Values estimated by a neural network for possibly hypothetical materials (not calculations):

RuY2 (Fm-3m) by ML-DFT (r2SCAN) => E_form -0.24 eV atom⁻¹
Co2Pd9Cu (F-43m) by ML-r²SCAN+rVV10 => E_form 0.02 eV atom⁻¹
Ir3InSb (Pm-3m) by ML-DFT (r2SCAN) => E_form 0.06 eV atom⁻¹
KY2ScSeS4 (R-3m) by ML-r²SCAN+rVV10 => E_form -2.24 eV atom⁻¹
FeNi3C (Pm-3m) by ML-DFT (r2SCAN) => E_form 0.15 eV atom⁻¹
LaTiPd4 (C2/m) by ML-DFT (r2SCAN) => E_form -0.69 eV atom⁻¹
NiPd4Au6 (C2/m) by ML-DFT (r2SCAN) => E_form -0.04 eV atom⁻¹
Sr22Cd14Zn8S9 (Amm2) by ML-r²SCAN+rVV10 => E_form -0.96 eV atom⁻¹
Ba2Cr5S10 (P-1) by ML-DFT (r2SCAN) => E_form -1.33 eV atom⁻¹
Mg5Cd3PdTe9 (P1) by ML-HSEsol => E_form -0.73 eV atom⁻¹
PtSnSb2 (Immm) by ML-DFT (PBEsol) => E_form -0.30 eV atom⁻¹
MnSb (C2/m) by ML-r²SCAN+D4 => E_form -0.13 eV atom⁻¹
ordered Ba0.5Sr0.5F2 (P2/m) by ML-r²SCAN+rVV10 => E_form -3.92 eV atom⁻¹
La18Ag2As6Pt3 (P-62m) by ML-r²SCAN+rVV10 => E_form -1.01 eV atom⁻¹
HfMo3 (Immm) by ML-DFT (r2SCAN) => E_form -0.07 eV atom⁻¹
Gd3Pd6Ga2 (Im-3m) by ML-DFT (r2SCAN) => E_form -0.84 eV atom⁻¹
Ba12FeRh6Au6 (R-3m) by ML-DFT (r2SCAN) => E_form -0.45 eV atom⁻¹
Zr3Ag2B (Cmmm) by ML-DFT (r2SCAN) => E_form -0.25 eV atom⁻¹
ordered RbTe0.5Se1.5 (Cmmm) by ML-r²SCAN+rVV10 => E_form -0.81 eV atom⁻¹
YbCo2Al8 (Pbam) by ML-DFT (r2SCAN) => E_form -0.43 eV atom⁻¹
Cd2Sn7Te10 (R3m) by ML-DFT (r2SCAN) => E_form -0.28 eV atom⁻¹
ScV4Co4Mo7W6 (P-4) by ML-DFT (r2SCAN) => E_form -0.03 eV atom⁻¹
Ca5Ta4O15 (P1) by ML-DFT (PBEsol) => E_form -3.13 eV atom⁻¹
YRh5FP2 (P4/mmm) by ML-DFT (r2SCAN) => E_form -1.12 eV atom⁻¹